Surrogate-model predictions

ML-estimated DFT-HSE06 predicts that molybdenum substituting for gallium adjacent to a gallium antisite on the arsenic site in cubic GaAs (remark: shallow levels aren't counted) has a transition level ε(+1/0) measured down from the CBM of 1.15 eV.